Cu2Zn2Tl2Sc2Te2S7 [Cm], thallium antisite on the copper site (Tl_Cu), at the allowed chemical potentials that minimize its formation energy; ML-r2SCAN with HSE06 band edges (remark: further charges may be stable); ΔHf (EF = E_VBM + Eg/2): 0.94 eV
interface of AlSb0.1875As0.8125 with Ga0.0625Al0.9375As, coherently strained to (001)-oriented GaAs; ML-HSE06 + SOC (remark: this method failed a lab check); Ev(AlAs0.8125Sb0.1875) - Ev(Al0.9375Ga0.0625As): 0.37 eV
single-layer BiOI in contact with NiTe2; ML-r2SCAN+rVV10; work per unit area to rigidly separate the interface: 0.24 J m⁻²
Ba(110) on WO3(−101) (monoclinic tungsten trioxide structure); ML-r2SCAN+rVV10 (remark: this method failed a lab check); W_sep: 2.69 J m⁻²
amorphous C60Si40 oxide; ML-r2SCAN+rVV10 (remark: a learned potential made the glass); density (d): 2.48 g/cm3
NbLi3O4 [I-43m], Li/Nb site exchange, charge: 0; ML-DFT-r2SCAN; antisite pair formation energy (nearby sites): 2.19 eV
Ag(111) deposited on MgGa2O4(001) (spinel structure); ML-r2SCAN+rVV10 (remark: this method failed a lab check); W_sep: 0.71 J m⁻²
amorphous 74.2SiO2–22P2O5–3.8Y2O3 (mol%); ML-DFT-r2SCAN (remark: a learned potential made the glass); static dielectric constant ε0: 4.59
(041) Ga3SrBa surface [Cmcm]; ML-DFT-r2SCAN; E_vac − EF: 2.83 eV
RbSe6 [Pbca]; ML-r2SCAN+rVV10; effective hole mass: 1.90 m₀
amorphous 78.8SiO2–14.5P2O5–6.7B2O3 (mol%); ML-r2SCAN+rVV10 (remark: a learned potential made the glass); density (d): 2.27 g/cm3
Al3CuMn [Imma]; ML-DFT-r2SCAN; B0: 103 GPa
β-Al0.75In0.25GaO3/β-Al1.5In0.25Ga0.25O3 on β-Al0.25Ga1.75O3(010); an ML model of a dielectric-dependent hybrid + SOC (remark: this method failed a lab check); Ec(β-Al1.5In0.25Ga0.25O3) - Ec(β-Al0.75In0.25GaO3): 0.47 eV
RhLu/a-HfO2; ML-DFT-r2SCAN (remark: a learned potential made the glass; this method failed a lab check); effective gate work function φm,eff: 3.57 eV
TiFeIrAl [P-1]; ML-DFT-HSE06; predicted band gap: 1.06 eV
(111) AlIrCoMn surface [Fmm2]; ML-DFT-r2SCAN; specific surface energy: 2.29 J m⁻²